# ML estimates for possibly hypothetical materials (not calculations)

| crystal | space group | case | method | remark | result |
|---|---|---|---|---|---|
| β-(AlxGa1−x)2O3 (x = 0.125)/β-Al0.75In0.5Ga0.75O3 heterojunction, strained to β-Al0.25In0.25Ga1.5O3 (010) | - | - | an ML model of a dielectric-dependent hybrid + SOC | this method failed a lab check | hole barrier from the first layer into the second 0.02 eV |
| monoclinic Ba16GaMn4Pt2Rh | P2/m | - | ML-DFT-r2SCAN | - | energy of formation -0.19 eV/atom |
| (11-23)-oriented hexagonal C15Hf13Pb2Sc3 surface | P-6m2 | - | ML-DFT-PBEsol | - | work function 3.78 eV |
| orthorhombic BBiSr2Te5 | Cmc21 | - | ML-r2SCAN+rVV10 | - | shear modulus 16.1 GPa |
| La5Si3 on β-Ga2O3(001) | - | - | ML-r2SCAN with HSE06 band edges | this method failed a lab check | electron barrier -0.09 eV |
| tetragonal Cd2O4Ti | P4322 | neutral O vacancy defect (VO), μ_O at the O-rich limit | ML-r2SCAN+U | - | defect formation energy 3.92 eV |
| monoclinic AgAuGeRaS4 | P21 | - | ML-HSE06 with spin-orbit coupling where it matters, averaged at 300 K, over all directions | - | mean hole mass in HSE06 0.62 mₑ |
| orthorhombic Ir2MgPr2 | Immm | neutral Pr vacancy defect (VPr), μ_Pr at the Pr-rich limit | ML-DFT-PBEsol | - | defect formation energy 3.12 eV |